amorphous 80SiO2–5.6Al2O3–5.6La2O3–8.9TiO2 (mol%) by an ML model of a learned potential => density 2.67 g/cm3
amorphous Ge27Si6Se67 by an ML model of a learned potential => density 3.76 g/cm3
amorphous As31Ge22Te28S19 by an ML model of a learned potential => density 4.51 g/cm3
amorphous 75.4Al2O3–24.6SiO2 (mol%) by an ML model of a learned potential => density 2.85 g/cm3